# Surrogate-model predictions for real and hypothetical materials

ML-r2SCAN meta-GGA gives Th3GaCu5Ru (P2/m, No. 10) a spectral reflectance R(λ) at 650 nm of 59.3 %.
ML-r2SCAN meta-GGA predicts that Zr2WRu3 (P4/mmm, No. 123) has a ρ·λ of 12.8 ×10⁻¹⁶ Ω m².
ML-r2SCAN meta-GGA gives CaLa2Au2 (P4/mbm) an elastic constant C66 of 11.9 GPa.
ML-r2SCAN meta-GGA gives Y2TaIn9 (P4/mmm) an imaginary part of the dielectric constant due to interband transitions at 5 eV of 7.79.
ML-r2SCAN meta-GGA gives MgHfAu (P4/nmm, No. 129) a universal anisotropic index of 0.91.
ML-r2SCAN+U predicts that CrTi3Sn2(AsO4)6 (R3) has an estimated E_g (direct) of 0.81 eV.
ML-r2SCAN meta-GGA gives NbMgCr2 (Cmcm, No. 63) a largest atom-resolved magnetic moment of 2.98 μ_B.
ML-r2SCAN meta-GGA predicts that Sb2Te3 (P21/m, No. 11) has a r2SCAN gap without SOC of 0.36 eV.
ML-r2SCAN meta-GGA predicts that La2NbMg (P21/c, No. 14) has a density of states at the Fermi level of 1.03 per eV per atom.
ML-r2SCAN meta-GGA predicts that ScHfZn3 (Cmcm) has a position of the lowest plasmon resonance of 14.5 eV.
ML-r2SCAN meta-GGA predicts that VNi4Al (P4/mmm) has an imaginary part of the dielectric constant due to interband transitions at 2 eV of 22.3.
ML-r2SCAN+rVV10 gives Zn2As2Se6 (R-3, No. 148) (evaluated at temperature T = 300 K) a wavenumber below which vibrational modes carry 90% of the heat current of 90 cm^-1.
ML-r2SCAN meta-GGA predicts that Ca2Ti5N8 (Cc, No. 9) (evaluated at temperature T = 300 K) has a heat-capacity-weighted anharmonic phonon linewidth as a percentage of frequency of 2.73.
ML-r2SCAN meta-GGA predicts that TiMo3B4 (Amm2, No. 38) has a T_Debye of 805 K.
ML-r2SCAN+rVV10 predicts that MgB2Au2S2O11 (Pba2, No. 32) has a glass limit of κ_lat of 0.90 W/m-K.
ML-r2SCAN meta-GGA predicts that Fr3BeMg6 (Fm-3m, No. 225) has a volume per atom of 35.7 Å^3/atom.